Machine-learning estimates, not calculations

CuZn (110) on Al-terminated Ta$_2$AlC (0001) / ML-estimated r²SCAN+rVV10 (remark: this method has passed no lab check, and failed one on pairs that react) / work of separation 2.82 J/m2
MgCu2-type NdPt$_2$ (110)/full-Heusler Co$_2$FeSi (110) / ML-estimated r²SCAN+rVV10 / work of separation 3.3 J/m2
cubic YPt$_3$ (100)/hexagonal Co (10-11) / ML-estimated r²SCAN+rVV10 / work of separation 3.86 J/m2
monoclinic Ba$_2$TiO$_4$ (10-1)/cuprite Cu$_2$O (110) / ML-estimated r²SCAN+rVV10 / work of separation 1.39 J/m2
body-centered cubic Li (111)/hexagonal MoS$_2$ (0001) / ML-estimated r²SCAN+rVV10 (remark: this method failed a lab check: work of separation) / work of separation 1.23 J/m2
cubic PtAl (100)/FeB-type TiB (001) / ML-estimated r²SCAN+rVV10 / work of separation 3.29 J/m2
cubic NiAl (111)/hexagonal CaAgP (10-10) / ML-estimated r²SCAN+rVV10 (remark: this method failed a lab check: work of separation) / work of separation 2.98 J/m2
orthorhombic BaCeO$_3$ (001)/cubic ScAuSn (110) / ML-estimated r²SCAN+rVV10 / work of separation 2 J/m2
monoclinic TaTe$_2$ (20-1)/tetragonal TiAl$_3$ (112) / ML-estimated r²SCAN+rVV10 / work of separation 0.89 J/m2
I41/amd CaCrO4(100) on Fm-3m HfO2(111) / ML-estimated r²SCAN+rVV10 / work of separation 0.92 J/m2
monoclinic Hf$_2$Te (100)/cubic Nb$_3$Pt (110) / ML-estimated r²SCAN+rVV10 / work of separation 2.96 J/m2
tetragonal Hf$_3$Ge$_2$ (110)/orthorhombic SrZnO$_2$ (100) / ML-estimated r²SCAN+rVV10 (remark: this method failed a lab check: work of separation) / work of separation 2.27 J/m2
tetragonal TaO$_2$ (100)/orthorhombic Sr$_3$P$_4$ (010) / ML-estimated r²SCAN+rVV10 (remark: this method failed a lab check: work of separation) / work of separation 1.07 J/m2
P63/mmc Zr2InN(0001) on Pm-3m PrB6(111) / ML-estimated r²SCAN+rVV10 / work of separation 3.55 J/m2
monoclinic HfZrO$_4$ (10-2) [ferroelectric hafnia (210)]/orthorhombic CdP$_2$ (110) / ML-estimated r²SCAN+rVV10 / work of separation 1.09 J/m2
monoclinic Nb$_2$Se (001)/orthorhombic Ba$_2$ZnSb$_2$ (010) / ML-estimated r²SCAN+rVV10 (remark: this method failed a lab check: work of separation) / work of separation 0.7 J/m2